ZnCdSe (Zn content 56.25%)/GaSb heterostructure, pseudomorphic on GaSb(001)
functional: ML-HSE06+SOC
remark: this method failed a lab check
hole barrier from the first layer into the second: -1.31 eV

ZnS$_{0.25}$Se$_{0.6875}$Te$_{0.0625}$/GaAsSb (Sb content 12.5%) heterostructure, pseudomorphic on GaAs(001)
functional: ML-HSE06+SOC
remark: this method failed a lab check
hole barrier from the first layer into the second: -1.05 eV

InGaSb (In content 50%)/In$_{0.375}$Ga$_{0.625}$As$_{0.5}$Sb$_{0.5}$ heterostructure, pseudomorphic on GaAs$_{0.0625}$Sb$_{0.9375}$(001)
functional: ML-HSE06+SOC
remark: this method failed a lab check
hole barrier from the first layer into the second: 0.41 eV

In$_{0.125}$Ga$_{0.875}$As$_{0.375}$P$_{0.625}$/Al$_{0.5625}$Ga$_{0.4375}$As$_{0.375}$P$_{0.625}$ heterostructure, pseudomorphic on GaAs(001)
functional: ML-HSE06+SOC
remark: this method failed a lab check
hole barrier from the first layer into the second: 0.30 eV

AlGaSb (Al content 25%)/HgCdS (Hg content 62.5%) heterostructure, pseudomorphic on InAs(001)
functional: ML-HSE06+SOC
remark: this method failed a lab check
hole barrier from the first layer into the second: 1.11 eV

In$_{0.25}$Al$_{0.1875}$Ga$_{0.5625}$As/AlGaAs (Al content 12.5%) heterostructure, pseudomorphic on GaAs$_{0.8125}$P$_{0.1875}$(001)
functional: ML-HSE06+SOC
remark: this method failed a lab check
hole barrier from the first layer into the second: 0.08 eV

Hg$_{0.6875}$Zn$_{0.25}$Cd$_{0.0625}$Te/CdMgTe (Cd content 18.75%) heterostructure, pseudomorphic on ZnTe(001)
functional: ML-HSE06+SOC
remark: this method failed a lab check
hole barrier from the first layer into the second: 0.88 eV

Zn0.25Cd0.75Se/Cd0.125Mg0.875Te on ZnTe(001)
functional: ML-HSE06+SOC
remark: this method failed a lab check
hole barrier from the first layer into the second: -0.35 eV